Rough figures, taken from calculations and perturbed at random

formula & system & functional & transition level ε(2-/3-) measured down from the CBM [eV] \\
\hline
baddeleyite-type hafnium dioxide & complex formed by Ba incorporated on the Hf sublattice and Nb incorporated on the Hf sublattice (BaHf–NbHf) & approximate HSE06 & 0.67 \\